Estimated by a model fitted to DFT

We ran estimated r2SCAN on diffusion of interstitial Ni in Ga2O3 in C2/m (β-phase, q = 0) and found that its migration barrier is 0.37 eV.

We ran ML-predicted HSE06 on Ga migration by the interstitial mechanism in Si in Fd-3m (diamond-cubic, charge 0) and found that its migration barrier is 1.15 eV.

We ran surrogate r2SCAN on O migration by the interstitial mechanism in SiC in P63mc (4H, charge +2) and found that its migration barrier is 2.94 eV.

We ran ML-estimated r2SCAN on diffusion of interstitial H in In2O3 in Ia-3 (bixbyite, q = -1) and found that its migration barrier is 1.32 eV.

We ran surrogate r2SCAN on diffusion of interstitial As in ZrO2 in P2_1/c (monoclinic, q = +3) and found that its migration barrier is 3.07 eV.

We ran surrogate r2SCAN on P migration by the vacancy mechanism in AlAs in F-43m (zinc-blende, on As's site, paired with a vacancy of As, charge -1) and found that its migration barrier is 2.5 eV.

We ran ML-r2SCAN on the Si–vacancy pair moving on the N sublattice in AlN in P6_3mc (wurtzite, q = 0) and found that its migration barrier is 4.95 eV.

When As migration by the vacancy mechanism in GaP in F-43m (zinc-blende, on P's site, paired with a vacancy of P, charge +3) is calculated with surrogate r2SCAN, the migration barrier is 2.3 eV.

When diffusion of interstitial Sb in GeO2 in P3_121 (α-quartz, q = +1) is calculated with ML-estimated r2SCAN, the migration barrier is 0.89 eV.

We ran ML-r2SCAN on the Ta–vacancy pair moving on the Ga sublattice in GaAs in F-43m (zinc-blende, q = -1) and found that its migration barrier is 1.99 eV.

When diffusion of interstitial Cl in MoS2 in P6_3/mmc (bulk 2H, q = +1) is calculated with estimated r2SCAN, the migration barrier is 1.21 eV.

When I migration by the vacancy mechanism in HfSiO4 in I41/amd (zircon-type, on O's site, paired with a vacancy of O, charge +1) is calculated with estimated HSE06, the migration barrier is 4.35 eV.

We ran ML-predicted HSE06 on diffusion of interstitial In in HfO2 in Pca2_1 (polar orthorhombic, q = +1) and found that its migration barrier is 1.66 eV.

When the Nb–vacancy pair moving on the Zn sublattice in ZnSe in F-43m (zinc-blende, q = -1) is calculated with ML-estimated HSE06, the migration barrier is 1.68 eV.

When diffusion of interstitial Ni in InP in F-43m (zinc-blende, q = +1) is calculated with estimated HSE06, the migration barrier is 0.58 eV.

We ran ML-r2SCAN on diffusion of interstitial As in SnO in P4/nmm (tetragonal, q = +5) and found that its migration barrier is 1.29 eV.

When Pd migration by the interstitial mechanism in Sc2O3 in Ia-3 (bixbyite, charge 0) is calculated with ML-HSE06, the migration barrier is 1 eV.

When diffusion of interstitial Ta in Al2O3 in C2/m (θ-phase, q = +2) is calculated with ML-estimated r2SCAN, the migration barrier is 1.38 eV.

When Cr migration by the vacancy mechanism in Cu in Fm-3m (fcc, on Cu's site, paired with a vacancy of Cu) is calculated with ML-predicted r2SCAN, the migration barrier is 0.78 eV.

When diffusion of interstitial B in YF3 in Pnma (orthorhombic, q = +1) is calculated with surrogate r2SCAN, the migration barrier is 0.99 eV.

We ran ML-predicted r2SCAN on diffusion of interstitial Cd in BN in P6_3/mmc (hexagonal, q = +1) and found that its migration barrier is 0.19 eV.

We ran ML-r2SCAN on diffusion of interstitial Hf in GaInAs2 in P-4m2 (ordered zinc-blende, q = +2) and found that its migration barrier is 1.15 eV.

We ran estimated r2SCAN on the Mn–vacancy pair moving on the Mg sublattice in MgO in Fm-3m (rock-salt, q = -2) and found that its migration barrier is 1.99 eV.

When diffusion of interstitial Mo in CdTe in F-43m (zinc-blende, q = +1) is calculated with ML-estimated r2SCAN, the migration barrier is 0.79 eV.